Surrogate-model predictions

* rhombohedral RbTmS<sub>2</sub>(0001)/trigonal MgO<sub>2</sub>H<sub>2</sub>(0001): ML-predicted r2SCAN+rVV10 W<sub>sep</sub> 0.2 J/m²
* oP<sub>10</sub>-CrB<sub>4</sub>(101)/hexagonal lead iodide (0001): ML-predicted r2SCAN+rVV10 (remark: this method failed a lab check: work of separation) W<sub>sep</sub> 0.43 J/m²
* L12 NbRh<sub>3</sub>(100)/fcc copper(110): ML-predicted r2SCAN+rVV10 W<sub>sep</sub> 3.73 J/m²
* β′-NbRu(101)/rutile iridium oxide (100): ML-predicted r2SCAN+rVV10 W<sub>sep</sub> 4.89 J/m²
* hexagonal niobium gallium carbide (0001)/cubic TiRu(111): ML-predicted r2SCAN+rVV10 W<sub>sep</sub> 4.61 J/m²
* hexagonal NdGa<sub>2</sub>(0001)/tetragonal zirconia(001): ML-predicted r2SCAN+rVV10 (remark: this method failed a lab check: work of separation) W<sub>sep</sub> 1.8 J/m²
* Fm-3m Ag(100) on I4/mmm SrGa4(112): ML-predicted r2SCAN+rVV10 W<sub>sep</sub> 1.6 J/m²
* hexagonal thulium(0001)/cubic rubidium hydride (100): ML-predicted r2SCAN+rVV10 (remark: this method failed a lab check: work of separation) W<sub>sep</sub> 0.97 J/m²
* tetragonal cobalt distannide (110)/hexagonal beryllium oxide (10-10): ML-predicted r2SCAN+rVV10 (remark: this method failed a lab check: work of separation) W<sub>sep</sub> 0.76 J/m²
* fcc cobalt(111)/foordite tin niobate (001): ML-predicted r2SCAN+rVV10 (remark: this method failed a lab check: work of separation) W<sub>sep</sub> 1.55 J/m²
* tetragonal Ti<sub>5</sub>Si<sub>4</sub>(001)/cubic lanthanum monosulfide (100): ML-predicted r2SCAN+rVV10 W<sub>sep</sub> 1.68 J/m²
* hexagonal vanadium phosphide (10-10)/tetragonal potassium azide (001): ML-predicted r2SCAN+rVV10 (remark: this method failed a lab check: work of separation) W<sub>sep</sub> 0.6 J/m²